Estimates, from a fitted model

Columns: ML-estimated incompressibility [GPa]; ML-estimated volume per atom [Å³]; ML-estimated Debye temperature [kelvin]
Mg₁₃Sn₉ | 40.2 25.2 284
K₂H₂C₄SN₂O₂ | 13.7 14.66 241
thallium(III) chloride | 12.9 28.7 123
Ga₂O₅Se | 66 12.72 369
aluminum monotelluride | 27.9 29.4 199
Ce₀.₉Y₀.₁ | 21.9 33.3 136
AgHoNi₄ | 146 14.21 336
Sb₄.₅Te₂.₅Mo₃ | 103 22.9 276